Estimated by a model fitted to DFT

Formula  Symmetry  System  Method  Remark  Result
θ-alumina  C2/m, #12  Nb_{Al}-Re_{Al} complex  ML-HSE06 hybrid DFT  shallow levels aren't counted  (-/2-) defect level above the top of the valence band 6.38 eV
4H-silicon carbide  -  N_{Si}-Ti_{Si} complex  ML-predicted HSE06 hybrid DFT  shallow levels aren't counted  (+/0) defect level above the top of the valence band 1.83 eV
m-hafnium oxide  -  Cd_{Hf}-Si_{Hf} complex  estimated HSE06 hybrid DFT  -  E_bind (positive means attraction) for Cd_{Hf}′′ + Si_{Hf}′ → (Cd_{Hf}–Si_{Hf})′′′ 0.2 eV